Properties predicted by machine learning for known or invented materials (not calculations):

* GaAlO3 in C2/m, Ge on Ga's site, in the growth that favours it most: ML-r2SCAN with HSE06 band edges (remark: further charges may be stable) formation energy with the Fermi level at midgap -0.24 eV
* monoclinic Al5 As3 Sn1 Te1 in Cm, Be on the Al site, in the growth environment that most promotes this defect: ML-r2SCAN+rVV10 with HSE06 band edges (remark: further charges may be stable) formation energy with the Fermi level at midgap 0.47 eV
* BeTe in F-43m, Ag on Be's site, in the growth that favours it most: ML-r2SCAN with HSE06 band edges (remark: further charges may be stable) formation energy with the Fermi level at midgap 0.17 eV
* ZnInAlO4 in Cmcm, In on Al's site, in the growth that favours it most: ML-r2SCAN with HSE06 band edges (remark: further charges may be stable) formation energy with the Fermi level at midgap 0.84 eV
* tetragonal Ag2 Al1 Ga1 S4 in I-4, Sr on the Ag site, in the growth environment that most promotes this defect: ML-r2SCAN with HSE06 band edges (remark: further charges may be stable) formation energy with the Fermi level at midgap 1.32 eV
* orthorhombic Cu2 Mg1 S4 Si1 in Pmn21, Ge on the Mg site, in the growth environment that most promotes this defect: ML-r2SCAN with HSE06 band edges (remark: further charges may be stable) formation energy with the Fermi level at midgap 1.19 eV
* BaO in P63/mmc, interstitial Ni: an ML model of the study of a defect (r2SCAN, against HSE06's band edges) (remark: further charges may be stable) defect formation enthalpy at mid-gap EF under the growth conditions most favourable to the defect 2.75 eV
* orthorhombic magnesium tetraboride (MgB4) in Pnma, Al on the B site, in the growth environment that most promotes this defect: ML-r2SCAN with HSE06 band edges (remark: further charges may be stable) formation energy with the Fermi level at midgap 2.68 eV
* ZnGd2O4 in Imma, Gd on Zn's site, in the growth that favours it most: ML-r2SCAN with HSE06 band edges (remark: further charges may be stable) formation energy with the Fermi level at midgap 0.25 eV
* tetragonal Be1 Hg4 S5 in I-4, S-on-Hg antisite defect, in the growth environment that most promotes this defect: ML-r2SCAN+rVV10 with HSE06 band edges (remark: further charges may be stable) formation energy with the Fermi level at midgap 1.44 eV
* monoclinic La1 O3 P1 in P21/c, N on the O site: an ML model of the study of a defect (r2SCAN, against HSE06's band edges, with one trapped carrier's self-interaction removed) (remark: further charges may be stable) defect formation enthalpy at mid-gap EF under the growth conditions most favourable to the defect 0.71 eV
* orthorhombic O4 Sn1 Zr1 in Cmmm, Sb on the Sn site: an ML model of the study of a defect (r2SCAN, against HSE06's band edges, with one trapped carrier's self-interaction removed) (remark: further charges may be stable) defect formation enthalpy at mid-gap EF under the growth conditions most favourable to the defect -1.15 eV
* tetragonal La2 O5 Se2 Ti2 in I4/mmm, vacancy on the Se sublattice, in the growth environment that most promotes this defect: ML-r2SCAN with HSE06 band edges (remark: further charges may be stable) formation energy with the Fermi level at midgap -0.07 eV
* monoclinic Ba2 Cu2 S1 Se2 in C2/m, Ce on the Cu site, in the growth environment that most promotes this defect: ML-r2SCAN+rVV10 with HSE06 band edges (remark: further charges may be stable) formation energy with the Fermi level at midgap 3.35 eV
* rhombohedral tellurium disulfide (TeS2) in R-3m, Dy on the Te site, in the growth environment that most promotes this defect: ML-r2SCAN+rVV10 with HSE06 band edges (remark: further charges may be stable) formation energy with the Fermi level at midgap 0.61 eV
* triclinic C28H40NiO2P2 in P-1, H-on-Ni antisite defect, in the growth environment that most promotes this defect: ML-r2SCAN with HSE06 band edges (remark: further charges may be stable) formation energy with the Fermi level at midgap 1.31 eV
* rhombohedral S3 Sb1 Sc1 in R3m, vacancy on the Sc sublattice, in the growth environment that most promotes this defect: ML-r2SCAN+rVV10 with HSE06 band edges (remark: further charges may be stable) formation energy with the Fermi level at midgap 0.17 eV
* tetragonal Ge1 Hf2 O6 in I41/a, Hf-on-Ge antisite defect, in the growth environment that most promotes this defect: ML-r2SCAN with HSE06 band edges (remark: further charges may be stable) formation energy with the Fermi level at midgap 0.38 eV
* tetragonal Cu2 Ga1 In1 S4 in I-4, Al on the In site, in the growth environment that most promotes this defect: ML-r2SCAN with HSE06 band edges (remark: further charges may be stable) formation energy with the Fermi level at midgap -0.02 eV
* orthorhombic Ca1 O7 P2 Pd1 in Imma, Cl on the O site, in the growth environment that most promotes this defect: ML-r2SCAN with HSE06 band edges (remark: further charges may be stable) formation energy with the Fermi level at midgap 3.06 eV
* Ba3SrTa2O9 in P63/mmc, interstitial O, in the growth that favours it most: ML-r2SCAN with HSE06 band edges (remark: further charges may be stable) formation energy with the Fermi level at midgap 1.03 eV
* majindeite (Mg2Mo3O8), Al on the Mg site, in the growth environment that most promotes this defect: ML-r2SCAN with HSE06 band edges (remark: further charges may be stable) formation energy with the Fermi level at midgap -0.28 eV
* monoclinic Ag2 Nb1 O11 Sb3 in Cc, O self-interstitial, in the growth environment that most promotes this defect: ML-r2SCAN with HSE06 band edges (remark: further charges may be stable) formation energy with the Fermi level at midgap 2.48 eV
* monoclinic scandium niobate (ScNbO4) in P2/c, Nb-on-Sc antisite defect, in the growth environment that most promotes this defect: ML-r2SCAN with HSE06 band edges (remark: further charges may be stable) formation energy with the Fermi level at midgap -1.96 eV
* La2(SO3)3 in Pnma, N on O's site, in the growth that favours it most: ML-r2SCAN with HSE06 band edges (remark: further charges may be stable) formation energy with the Fermi level at midgap 2.13 eV
* GaTeCl in Pnnm, Sb on Te's site: an ML model of the study of a defect (r2SCAN+rVV10, against HSE06's band edges, with one trapped carrier's self-interaction removed) (remark: further charges may be stable) defect formation enthalpy at mid-gap EF under the growth conditions most favourable to the defect 0.63 eV
* wurtzite-derived Mg2PN3, C on the N site, in the growth environment that most promotes this defect: ML-r2SCAN with HSE06 band edges (remark: further charges may be stable) formation energy with the Fermi level at midgap 1.23 eV
* hexagonal indium monosulfide (InS) in P-6m2, vacancy on the S sublattice, in the growth environment that most promotes this defect: ML-r2SCAN+rVV10 with HSE06 band edges (remark: further charges may be stable) formation energy with the Fermi level at midgap 1.15 eV
* tetragonal indium monoxide (InO) in I4/mmm, F on the O site, in the growth environment that most promotes this defect: ML-r2SCAN with HSE06 band edges (remark: further charges may be stable) formation energy with the Fermi level at midgap -0.52 eV
* LuCuHfS4 in P4122, S vacancy, in the growth that favours it most: ML-r2SCAN with HSE06 band edges (remark: further charges may be stable) formation energy with the Fermi level at midgap 1.64 eV
* tetragonal Hf1 Mg1 N2 in I41/amd, Nb on the Hf site: an ML model of the study of a defect (r2SCAN, against HSE06's band edges) (remark: further charges may be stable) defect formation enthalpy at mid-gap EF under the growth conditions most favourable to the defect 0.06 eV
* orthorhombic Cu1 Ga1 Se1 Te1 in I212121, Mg on the Ga site: an ML model of the study of a defect (r2SCAN+rVV10, against HSE06's band edges) (remark: further charges may be stable) defect formation enthalpy at mid-gap EF under the growth conditions most favourable to the defect 0.28 eV